Surrogate-model predictions

- LaPt2(110) [Fd-3m]/ZnO(11-20) [P63mc] junction: ML-r2SCAN+rVV10 (remark: this method failed a lab check: work of separation) interface separation energy 2.14 J m⁻²
- DyH2(111) [Fm-3m]/Ba2ZnN2(101) [I4/mmm] junction: ML-r2SCAN+rVV10 (remark: this method failed a lab check: work of separation) interface separation energy 0.75 J m⁻²